Neural-network predictions (not calculations)

Ba3Ir4Au11 [P-62m], (0001) surface by ML-r²SCAN → surface energy γ 0.9 J/m²
Pd2Al [Pnma], (001) surface by ML-r²SCAN → surface energy γ 1.7 J/m²
Lu2Se3 [Pnma], (100) surface by ML-r²SCAN → surface energy γ 0.6 J/m²
TaRh6In(301) [I4/mmm] by ML-r²SCAN → surface energy γ 2.1 J/m²
Lu2ZnO4(100) [P4/ncc] by ML-r²SCAN → surface energy γ 1.2 J/m²
Sr2Rh2Sb [C2/c], (100) surface by ML-r²SCAN → surface energy γ 0.8 J/m²
Bi2ZrTiO7(100) [P4_1] by ML-r²SCAN → surface energy γ 0.9 J/m²
ordered Co2Ge0.5Sn0.5(101) [P4/mmm] by ML-GGA-PBEsol → surface energy γ 1.6 J/m²
Mg21NiSnPd5(10-10) [P321] by ML-r²SCAN → surface energy γ 0.9 J/m²
MoSn2(101) [Pnma] by ML-r²SCAN → surface energy γ 1.2 J/m²
BaPdAu11(101) [C2/m] by ML-r²SCAN → surface energy γ 0.9 J/m²
Bi12HfO20(01-15) [R3] by ML-r²SCAN → surface energy γ 0.4 J/m²